We used a machine-learned model to estimate what the named method would give for every value below; these are not calculations or measurements. Some random noise has been added.

The entry for the Fe_i defect held at a vacant site bordered by three In in substitutional positions in Si (remark: all defects neutral) records the ML-predicted HSE06 interstitial trapping energy as 2.3 eV.
For the interstitial binding energy (relative to the existing neutral cluster and a distant neutral interstitial, positive if bound) for a vacancy with four Zn on neighbouring lattice sites in silicon with the vanadium interstitial attached, the ML-predicted HSE06 value is 2.3 eV.
The ML-predicted HSE06 functional places the neutral complex binding energy for SiGe, ordered as zinc blende (the real alloy is random) with the Zr interstitial sitting right next to the Ta_Ge substitutional defect at 1.5 eV.
The ML-predicted HSE06 functional places the interstitial trapping energy (energy before capture minus energy after, neutral charge states throughout) for interstitial Pt bound to a cluster of two Te substituted next to a vacancy in Ge (Fd-3m) at 2.45 eV.
System: a vacancy with three Mg and one B on neighbouring lattice sites in Si; functional: ML-predicted HSE06; total binding energy (neutral cluster relative to all its separate neutral parts, positive if bound): 5.2 eV.
Note on silicon containing an interstitial Ru atom attached to the vacancy-dopant cluster C3V: incremental binding energy (separate cluster and interstitial minus the combined complex, all neutral) with ML-predicted HSE06 is 2.74 eV.
When Si containing one Nb atom in an interstitial position attached to the vacancy-dopant cluster Al2V is treated with ML-predicted HSE06, the interstitial binding energy (relative to the existing neutral cluster and a distant neutral interstitial, positive if bound) is 2.42 eV.
